Learned estimates of DFT results for known or invented materials (not calculations):

Calculations on two-layer Ta4Ni2PdSe12 with ML-r²SCAN+rVV10 (remark: this method failed a lab check) yield a work of separation of 0.34 J/m².
Calculations on two-layer GeSe3 with ML-r²SCAN+rVV10 (remark: this method failed a lab check) yield a work of separation of 0.27 J/m².
With ML-r²SCAN+rVV10, we obtain for two-layer ZnPbO3(H2O) (remark: this method failed a lab check) a work of separation of 0.61 J/m².
With ML-r²SCAN+rVV10, we obtain for bilayer Ta2NiSe6 (remark: this method failed a lab check) a work of separation of 0.34 J/m².